Estimated by a model fitted to DFT

{"formula": "Si2N2O", "sg": "Cmc21", "case": "first-neighbour pair formed by one Ge atom in place of a host Si atom and a vacancy on the N sublattice", "xc": "ML-HSE06", "remark": "shallow levels aren't counted", "transition level above valence band (-2/-3) [eV]": 6.05}
{"formula": "beta-Si3N4", "case": "Si-on-N substitution as a nearest neighbour of the Te_N substitutional defect", "xc": "estimated HSE06", "binding energy (positive if they attract) (Si_N(+1) + Te_N(+2) → Si_N–Te_N(+3)) [eV]": -0.21}
{"formula": "crystalline InGaZnO4, with Ga and Zn ordered in rows", "case": "B_Ga substitution paired with a Fe atom at an interstitial site", "xc": "ML-HSE06", "neutral binding energy [eV]": 0.63}
{"formula": "Sc2O3", "sg": "Ia-3", "case": "S substituting O and migrating via a O vacancy in the +2 charge state, bixbyite", "xc": "surrogate r2SCAN", "migration enthalpy [eV]": 1.8}
{"formula": "argutite (GeO2)", "case": "empty O lattice site adjacent to an extra Cu atom between lattice sites", "xc": "estimated HSE06", "remark": "shallow levels aren't counted", "energy of the +4/+3 transition above the valence band top [eV]": 0.79}
{"formula": "wurtzite AlN", "case": "nearest-neighbour configuration of C at a site normally held by Al and one Li atom in place of a host Al atom", "xc": "surrogate HSE06", "binding energy of the pair in charge state 0 [eV]": 1.44}
{"formula": "GaAs", "sg": "F-43m", "case": "Cl(As) diffusing via V(As) in charge state +1, zinc-blende", "xc": "surrogate HSE06", "long-range migration barrier [eV]": 2.63}
{"formula": "β-Ga2O3", "case": "N at an interstitial site and Be on the Ga sublattice on neighbouring sites", "xc": "ML-HSE06", "neutral-state association energy [eV]": 2.38}
{"formula": "Hf0.5Zr0.5O2 in hafnia's polar orthorhombic form, with Hf and Zr in alternate (001) planes", "case": "complex of an interstitial Li atom and Ta occupying one Hf site at nearest-neighbour separation", "xc": "ML-HSE06", "binding energy (attraction positive) for Ta_Hf(0) + Li_i(+1) → Ta_Hf–Li_i(+1) [eV]": 0.17}
{"formula": "InP", "case": "C(P) diffusing via V(P), q = -2, zinc-blende", "xc": "surrogate r2SCAN", "activation energy for migration [eV]": 2.17}
{"formula": "HfO2", "sg": "P21/c", "case": "interstitial copper diffusion, monoclinic, charge 0", "xc": "estimated HSE06", "migration barrier [eV]": 1.94}
{"formula": "alpha-Al2O3", "case": "Li_Al-O_Al pair", "xc": "surrogate HSE06", "remark": "shallow levels aren't counted", "transition level above valence band (+1/0) [eV]": 1.46}